Compound & Symmetry & Case & Theory & Remark & E(+/0) - E_VBM [eV] \\
\hline
RuRaO4 & Pnma & Ra self-interstitial & ML-r²SCAN with HSE06 band edges & further charges may be stable & 2.03 \\
Sr4Rb2O7 & P21/c & O vacancy & ML-DFT-HSE06 & further charges may be stable & 0.89 \\
NH4CdBr3 & Pnma & missing Cd atom & ML-r²SCAN+rVV10 with HSE06 band edges & further charges may be stable & 0.93 \\
Al2CS & P-4m2 & N on C's site & ML-r²SCAN with HSE06 band edges & further charges may be stable & 1.09 \\